Estimates, from a fitted model

For each compound: ML-estimated static relative permittivity; ML-estimated thermal conductivity [W/(m K)]; ML-estimated band gap [eV]; ML-estimated polycrystalline bulk modulus [GPa]; ML-estimated volume per atom V₀ [Å³]
Ce₀.₈Y₀.₂SClO₄ is 7.9 2.27 4.06 51 15.57
K3AlP2O8 is 7.0 1.59 7.28 46.1 14.14
GaVH4O6 is 7.2 2.16 3.51 45.0 9.78
BiBa₃As₃O₁₂ is 13.2 1.28 3.57 64 16.15
Nd₆SeO₁₂ is 16.2 2.26 3.68 143 14.66
Ba₂DyNb₀.₈₅Ta₀.₁₅Ce₀.₀₁₈O₆.₀₄ is 40.0 2.51 3.77 147 15.11
Dy0.8Y0.2TaO4 is 17.7 2.39 4.88 172 12.36
Y₀.₀₈Hf₀.₉₂O₁.₉₄₃ is 22.8 3.79 5.85 194 11.56
Ba₁.₉₂Nd₀.₀₄Ce₀.₀₃₉₂Dy₀.₀₀₀₈MgGe₂O₇ is 8.8 2.02 5.20 84 16.21
TiHfS₄ is 71 4.11 1.04 40.6 20.7
Ba₁.₉₂Nd₀.₀₄Ce₀.₀₄MgGe₁.₇Si₀.₃O₇ is 9.0 1.91 5.30 86 15.90
YbCrSe3 is 17.5 1.47 0.61 68 21.7
RuNa₂S₃ is 12.0 2.05 0.69 41.9 19.65
Bi₅Br₈ is 18.4 0.58 1.18 17.6 34.3
NaV2N5 is 12.1 8.7 0.98 75 11.95
Sr2BaSn2O7 is 17.6 2.32 3.96 141 14.43
RuNa₂Se₃ is 13.1 1.40 0.59 37.2 22.2
SnCuO₃ is 11.2 7.2 2.73 90 11.75
Ru₃Te₂WO₁₀ is 22.0 2.45 1.14 130 12.51
CuTb₂S₄ is 15.4 1.51 1.57 77 20.9
Sn₀.₇₉Ge₀.₂₁Se₂ is 12.3 1.42 1.65 22.0 28.5
LuClWO₄ is 8.9 2.86 4.02 66 17.07
La₂MoO₆Zn is 22.3 2.58 1.07 149 12.73
CdCl₂O₆ is 6.3 1.65 6.60 21.0 15.20
PbSn₂CaO₆ is 29.4 2.35 3.44 156 13.00
Mg0.66Fe0.34O is 12.2 7.9 2.91 158 9.77
monoclinic Sr₀.₁₅Ba₀.₈₅Al₄O₇ (space group #15) is 9.6 3.62 6.11 113 13.37
Fe₂Nb₂BaO₉ is 30.5 2.34 2.10 105 13.36
RhNbBa₂O₆ is 24.4 3.46 1.95 165 13.34
TaNdGeO₆ is 24.9 2.95 4.29 153 12.82
VTaS₅ is 14.2 2.26 0.72 28.6 21.3
Na₂Si₂PbO₆ is 10.8 1.65 4.41 58 13.70